formula, space group, system, theory, remark, result
Bi, Cmce, dilute Ti solute, ML-r²SCAN+rVV10, -, E_sol relative to the pure solute element 0.76 eV
CsNa₂PSe₄, "I-42m, tetragonal", -, ML-DFT (r2SCAN), -, direction-averaged coefficient of linear thermal expansion (CLTE) at 300 K 28.1 10⁻⁶/K
Cs3Au2Br, P4/mmm, -, ML-hybrid DFT (HSE06), -, predicted Eg 2.11 eV
F-43m InP(110) on P-3m1 CaMg2As2(10-11), -, -, ML-r²SCAN+rVV10 with HSE06 band edges, -, valence-band edge of InP above that of CaMg₂As₂ -0.42 eV
Mg3GeO5, P4/nmm, -, ML-r²SCAN and HSE06, -, total (electronic + ionic) dielectric constant 9.7
HgAl₄As₄Te, "R3m, rhombohedral", C on the As site (C(As)), ML-hybrid DFT (HSE06), further charges may be stable, E(0/-1) - E_VBM 0.06 eV
Pd2B on CdSe(000-1), -, -, ML-DFT (r2SCAN), -, interfacial energy σ 0.72 J/m²
"NaSbO₃/CaHfO₃, strained to PbSn₀.₅Ti₀.₅O₃ (001)", -, -, an ML model of a dielectric-dependent hybrid+SOC, this method failed a lab check, conduction-band edge of CaHfO₃ above that of NaSbO₃ 3.95 eV
amorphous As61Ti39 oxynitride with 21% N, -, -, ML-hybrid DFT (HSE06), a learned potential made the glass, predicted bandgap with tail states 3.01 eV
YGa3S6, R-3, -, ML-r²SCAN+rVV10, -, hole effective mass mh* 1.29 m₀
Na₃Os₅N₂O₁₉, "P-3m1, trigonal", -, ML-r²SCAN+rVV10, -, predicted Eg 0.00 eV
"Sr₀.₅Ca₀.₅Zr₀.₇₅Ti₀.₂₅O₃/Ba₀.₅Sr₀.₅Zr₀.₇₅Hf₀.₂₅O₃, strained to NdScO₃ (001)", -, -, an ML model of a dielectric-dependent hybrid+SOC, this method failed a lab check, conduction-band edge of Ba₀.₅Sr₀.₅Zr₀.₇₅Hf₀.₂₅O₃ above that of Sr₀.₅Ca₀.₅Zr₀.₇₅Ti₀.₂₅O₃ 0.60 eV